Rough figures, taken from calculations and perturbed at random

Calculations on Ge on Al's site next to O on N's site in wurtzite AlN (P63mc) with approximate HSE06 yield a transition level above valence band (+2/0) of 2.67 eV. With approximate HSE06, we obtain for the O vacancy next to the Y_Zr substitutional defect in Hf0.5Zr0.5O2 in hafnia's polar orthorhombic form, with Hf and Zr in alternate (001) planes a complex binding energy with E_F at the conduction band's bottom of -0.34 eV. With approximate HSE06, we obtain for the nearest-neighbour pair of one La atom in place of a host Al atom and the Y-on-Al substitution in α-Al2O3 a binding energy (positive if they attract) (between neutral defects) of -0.4 eV. With approximate HSE06, we obtain for La substituting for Hf paired with Ta on the Hf site in HfO2 (Pca21) a binding energy for E_F pinned at mid-gap of 0.33 eV.